Estimates for ideal, clean interfaces

* R-3m B6P(10-11) deposited on Pbcm TlF(100): ML-estimated r2SCAN+rVV10 work of separation per unit area 0.6 J m-2
* I-42m Cu2CdGeSe4(001) on P63/mmc MgMoN2(10-12): ML-estimated r2SCAN+rVV10 work of separation per unit area 0.6 J m-2
* Pm-3m LuMg(100) on P63/mmc Ti2AlC(0001): ML-estimated r2SCAN+rVV10 work of separation per unit area 2.9 J m-2
* Pm-3n Nb3Au(100) on Pnma Ca2GeO4(100): ML-estimated r2SCAN+rVV10 (remark: this method failed a lab check: work of separation) work of separation per unit area 1.6 J m-2
* Fm-3m CsH(110) deposited on P21/c Sr2B2O5(001): ML-estimated r2SCAN+rVV10 work of separation per unit area 0.5 J m-2
* P-6m2 TaN(11-20) deposited on P4/nmm LaOCl(001): ML-estimated r2SCAN+rVV10 (remark: this method failed a lab check: work of separation) work of separation per unit area 0.7 J m-2
* Pb(001) on Sn-ended CaSnO3(010) (orthorhombic perovskite structure): ML-estimated r2SCAN+rVV10 (remark: this method failed a lab check: a work of adhesion's change between two substrates) interface separation energy 0.8 J m-2
* Cmcm ZrSi2(001) deposited on P-31c Ti3O(10-11): ML-estimated r2SCAN+rVV10 work of separation per unit area 3.3 J m-2
* Pm-3m K3OI(100) deposited on Fm-3m CaF2(110): ML-estimated r2SCAN+rVV10 work of separation per unit area 0.9 J m-2
* Fm-3m Al(100) deposited on Fm-3m Pd(111): ML-estimated r2SCAN+rVV10 work of separation per unit area 4.7 J m-2
* I4/mmm TaNi2(001) deposited on Fd-3m PrPt2(110): ML-estimated r2SCAN+rVV10 work of separation per unit area 3.5 J m-2
* P63/mmc Tl(10-10) deposited on Fm-3m CaF2(111): ML-estimated r2SCAN+rVV10 (remark: this method failed a lab check: work of separation) work of separation per unit area 0.3 J m-2
* Pnma Sr3GeO(100) on F-43m CuI(110): ML-estimated r2SCAN+rVV10 work of separation per unit area 1.2 J m-2
* Pm-3m FeNi3(111) deposited on Fm-3m VN(100): ML-estimated r2SCAN+rVV10 work of separation per unit area 2.7 J m-2
* R-3 Ba2BiSbO6(01-12) deposited on Fm-3m PbSe(100): ML-estimated r2SCAN+rVV10 work of separation per unit area 0.6 J m-2
* I4/mmm In(001) deposited on P41212 SiO2(100): ML-estimated r2SCAN+rVV10 (remark: this method failed a lab check: work of separation) work of separation per unit area 1.6 J m-2